Estimates from a network trained on simulations for known or invented materials

Al4AsPO8 (No. 9), neutral vacancy on the arsenic sublattice, arsenic chemical potential at its upper limit
functional: ML-r2SCAN+U
energy of formation: 2.3 eV

K9Nb3Te4S8 (No. 51), neutral vacancy on the tellurium sublattice, tellurium chemical potential at its upper limit
functional: ML-r2SCAN+rVV10
energy of formation: 2.7 eV

Mg3B2N4 (Pnna), neutral N vacancy, N-rich
functional: ML-r²SCAN
energy of formation: 4.5 eV

RbAl11O17 (No. 194), neutral vacancy on the oxygen sublattice, oxygen chemical potential at its upper limit
functional: ML-r²SCAN
energy of formation: 6.9 eV

OPdBi (No. 216), neutral vacancy on the oxygen sublattice, oxygen chemical potential at its upper limit
functional: ML-r²SCAN
energy of formation: 1.8 eV

Re5Si6C4N20 (P-6m2), neutral N vacancy, N-rich
functional: ML-r²SCAN
energy of formation: 1.9 eV

Mg2Al2Po5 (No. 164), neutral vacancy on the aluminum sublattice, aluminum chemical potential at its upper limit
functional: ML-r2SCAN+rVV10
energy of formation: 1.4 eV

SrCo2(RuO4)2 (No. 2), neutral vacancy on the oxygen sublattice, oxygen chemical potential at its upper limit
functional: ML-r2SCAN+U
energy of formation: 2.9 eV

Bi2SbAs9 (No. 166), neutral vacancy on the arsenic sublattice, arsenic chemical potential at its upper limit
functional: ML-r2SCAN+rVV10
energy of formation: 0.9 eV

TiOS (No. 198), neutral vacancy on the titanium sublattice, titanium chemical potential at its upper limit
functional: ML-r²SCAN
energy of formation: 8.5 eV

Sc2Zr4N3 (No. 136), neutral vacancy on the nitrogen sublattice, nitrogen chemical potential at its upper limit
functional: ML-r²SCAN
energy of formation: 4.4 eV

Y2ScAlO (No. 123), neutral vacancy on the oxygen sublattice, oxygen chemical potential at its upper limit
functional: ML-r²SCAN
energy of formation: 6.6 eV

LaFe12Cu6C2 (P321), neutral La vacancy, La-rich
functional: ML-r²SCAN
energy of formation: 3.8 eV

Cs2AgNbTe4 (Fddd), neutral Ag vacancy, Ag-rich
functional: ML-r2SCAN+rVV10
energy of formation: 1.2 eV

La2Pd2SiP (No. 187), neutral vacancy on the palladium sublattice, palladium chemical potential at its upper limit
functional: ML-r²SCAN
energy of formation: 1.7 eV

SrAgBiSe3 (No. 11), neutral vacancy on the selenium sublattice, selenium chemical potential at its upper limit
functional: ML-r²SCAN
energy of formation: 2.0 eV

InAl2N3 (No. 8), neutral vacancy on the nitrogen sublattice, nitrogen chemical potential at its upper limit
functional: ML-r²SCAN
energy of formation: 2.9 eV

La4(SO4)Te (P213), neutral O vacancy, O-rich
functional: ML-r²SCAN
energy of formation: 6.7 eV

La2SiO5 (No. 15), neutral vacancy on the oxygen sublattice, oxygen chemical potential at its upper limit
functional: ML-r²SCAN
energy of formation: 6.0 eV

Sr2PaP3 (No. 12), neutral vacancy on the phosphorus sublattice, phosphorus chemical potential at its upper limit
functional: ML-r²SCAN
energy of formation: 3.2 eV

MgRhAl3 (No. 62), neutral vacancy on the magnesium sublattice, magnesium chemical potential at its upper limit
functional: ML-r²SCAN
energy of formation: 1.5 eV

Sn3S (R-3c), neutral S vacancy, S-rich
functional: ML-r²SCAN
energy of formation: 2.0 eV

C2H6ClLiN7 (No. 14), neutral vacancy on the chlorine sublattice, chlorine chemical potential at its upper limit
functional: ML-r2SCAN+rVV10
energy of formation: 3.8 eV

Mn2V3O8 (No. 12), neutral vacancy on the oxygen sublattice, oxygen chemical potential at its upper limit
functional: ML-r2SCAN+U
energy of formation: 4.1 eV

Cu2SnTeSe2 (No. 44), neutral vacancy on the selenium sublattice, selenium chemical potential at its upper limit
functional: ML-r²SCAN
energy of formation: 1.6 eV

Zr2Mo3Mn (R-3m), neutral Mo vacancy, Mo-rich
functional: ML-r²SCAN
energy of formation: 3.1 eV

Sc2C (Pbcn), neutral C vacancy, C-rich
functional: ML-r²SCAN
energy of formation: 2.2 eV

CdAl4P4Se (No. 82), neutral vacancy on the selenium sublattice, selenium chemical potential at its upper limit
functional: ML-r²SCAN
energy of formation: 3.5 eV

Lu7InTa8O32 (No. 5), neutral vacancy on the oxygen sublattice, oxygen chemical potential at its upper limit
functional: ML-r²SCAN
energy of formation: 5.0 eV

Yb2Si5N8 (No. 9), neutral vacancy on the nitrogen sublattice, nitrogen chemical potential at its upper limit
functional: ML-r²SCAN
energy of formation: 3.9 eV

Ba5Cr5O14 (No. 12), neutral vacancy on the oxygen sublattice, oxygen chemical potential at its upper limit
functional: ML-r2SCAN+U
energy of formation: 3.3 eV

GeS3 (No. 11), neutral vacancy on the sulfur sublattice, sulfur chemical potential at its upper limit
functional: ML-HSE06+D3
energy of formation: 0.3 eV